orthorhombic Na2Si2Ag2S3O3 [Pna2_1], missing silver atom (VAg), in the growth limit that most favours this defect by ML-r²SCAN+rVV10 with HSE06 band edges (remark: further charges may be stable) => formation energy with Fermi level in mid gap -0.01 eV
a-Zr10Si10B77P3 (at.%) by ML-r²SCAN (remark: a learned potential made the glass) => density 4.85 g/cm³
triclinic C13H14Cl2SiZr [P-1] by ML-r²SCAN+rVV10 => hole mass 7.4 m_e
cubic HfIn [Pm-3m] by ML-r²SCAN => shear modulus 44.7 GPa
rhombohedral MgSn(SO4)3 [R3c] by ML-HSE => estimated band gap 4.87 eV
orthorhombic Mg4TiN6 [Cmcm], (010)-oriented surface by an ML model of the study of adsorption in HSE06 (starting from r²SCAN's structures) => adsorption energy of CO by HSE06 -0.80 eV
rhombohedral CoZrF6 [R-3], evaluated at temperature T = 300 K by ML-r²SCAN => isotopically pure lattice thermal conductivity 2.69 W/(m K)
BaSrSb2O6 [R3] by ML-G0W0 with spin-orbit coupling => estimated band gap 2.32 eV
orthorhombic FeSi [Cmcm], (111)-oriented surface by ML-RPBE => adsorption energy of N by RPBE -0.12 eV
hexagonal ordered Sn1.8Ge1.2S5 [P6_3/mmc] by ML-r²SCAN+rVV10 => estimated band gap 0.66 eV
monoclinic NiPO4 [C2/c] by ML-r²SCAN+U => bulk modulus 40.1 GPa
ZnO/Al0.8125Ga0.1875N heterojunction on a (10−10) ZnO substrate by ML-HSE06 + spin-orbit coupling (remark: this method failed a lab check) => hole barrier from the first layer into the second 0.43 eV
Zr2Ti3Si4 [P41212] by ML-r²SCAN => plasma frequency 2.14 eV
cubic Gd3Cu3Sb4 [I-43d], temperature: 300 by ML-r²SCAN => mean lattice thermal conductivity with one isotope of each element at 300 K by the Boltzmann equation in r2SCAN 2.46 W/(m K)
SmScInTe [P1] by ML-r²SCAN+rVV10 (remark: 4f levels left out) => estimated band gap 0.00 eV
Pb(111)/rock salt-structured ScN(001) interface by ML-r²SCAN+rVV10 (remark: this method failed a lab check) => work of separation 0.71 J/m²
a-Se60In40 by ML-r²SCAN+rVV10 (remark: a learned potential made the glass) => formation energy -0.58 eV/atom
body-centered cubic Ta, Ca at infinite dilution by ML-r²SCAN => heat of solution from its element 3.01 eV
a-(HfO2)0.734(Y2O3)0.266 by ML-r²SCAN+rVV10 (remark: a learned potential made the glass) => formation energy -3.77 eV/atom
InP/Al0.5Ga0.5As0.5625Sb0.4375 heterojunction on a (001) GaSb substrate by ML-HSE06 + spin-orbit coupling (remark: this method failed a lab check) => hole barrier from the first layer into the second -0.48 eV
a-(Y2O3)0.709(Nb2O5)0.109(PbO)0.182 by ML-r²SCAN+rVV10 (remark: a learned potential made the glass) => Young's modulus 100 GPa
a-Ge8Sb19Te73 (at.%) by ML-r²SCAN with HSE06's shift (remark: a learned potential made the glass; this method failed a lab check) => estimated Tauc gap 0.52 eV
C2H4ClN3 [P1] by ML-r²SCAN+rVV10 => hole mass 6.1 m_e
orthorhombic K2BiMoO4(PO4) [Ibca] by ML-r²SCAN+rVV10 => mean electron effective mass 3.2 electron masses